Rough figures, taken from calculations and perturbed at random.

The vacancy–solute binding energy (positive values indicate attraction) for V_Au-mediated Zn_Au diffusion in fcc gold, according to approximate r2SCAN, is about 0.08 eV.
The approximate r2SCAN value of the vacancy–solute binding energy (positive values indicate attraction) for V_Ag-mediated Ti_Ag diffusion in fcc elemental silver is about 0.01 eV.
In the case of Mn migration by the vacancy mechanism in W (Im-3m, bcc, on W's site, paired with a vacancy of W), the vacancy–solute binding energy (positive values indicate attraction) from approximate r2SCAN is about 0.15 eV.
In the approximate r2SCAN description of V_Rh-mediated Ni_Rh diffusion in fcc rhodium metal, the vacancy–solute binding energy (positive values indicate attraction) is about 0.01 eV.
The predicted vacancy–solute binding energy (positive values indicate attraction) for V_Ag-mediated Ta_Ag diffusion in fcc elemental silver (remark: The lowest form has the vacancy as far from the guest as the definition allows, so they may repel, and be kept together only by the definition), using approximate r2SCAN, is -0.02 eV.
In this work, the vacancy–solute binding energy (positive values indicate attraction) for Re migration by the vacancy mechanism in Ag (Fm-3m, fcc, on Ag's site, paired with a vacancy of Ag) (remark: The lowest form has the vacancy as far from the guest as the definition allows, so they may repel, and be kept together only by the definition) at the approximate r2SCAN level is 0.0 eV.
Property: vacancy–solute binding energy (positive values indicate attraction); system: V_Nb-mediated Cr_Nb diffusion in bcc niobium metal; approximate r2SCAN value: about 0.25 eV.
Approximate r2SCAN vacancy–solute binding energy (positive values indicate attraction) for Ag migration by the vacancy mechanism in Cu (Fm-3m, fcc, on Cu's site, paired with a vacancy of Cu): 0.27 eV.
Approximate r2SCAN predicts the vacancy–solute binding energy (positive values indicate attraction) for vanadium migration by the vacancy mechanism in Ti (P63/mmc, hcp, on Ti's site, paired with a vacancy of Ti) (remark: The search reached its limit of time before it had tried every likely hop, so a lower path is likelier than usual) to be 0.04 eV.
Approximate r2SCAN predicts the vacancy–solute binding energy (positive values indicate attraction) for V_Mo-mediated In_Mo diffusion in bcc molybdenum to be 0.65 eV.
The approximate r2SCAN result for the vacancy–solute binding energy (positive values indicate attraction) of vacancy-mediated vanadium diffusion on the Cu sublattice in fcc copper is -0.1 eV.
For V_Al-mediated Si_Al diffusion in fcc aluminum, the vacancy–solute binding energy (positive values indicate attraction) at the approximate r2SCAN level of theory is about 0.1 eV.
Question: For V_Ti-mediated Ni_Ti diffusion in hcp titanium, what is the vacancy–solute binding energy (positive values indicate attraction) in approximate r2SCAN? Answer: about 0.1 eV.
In approximate r2SCAN, the vacancy–solute binding energy (positive values indicate attraction) associated with V_Au-mediated Mg_Au diffusion in fcc gold is 0.05 eV.
At the approximate r2SCAN level, the vacancy–solute binding energy (positive values indicate attraction) for Zr migration by the vacancy mechanism in Mo (Im-3m, bcc, on Mo's site, paired with a vacancy of Mo) is about 0.22 eV.
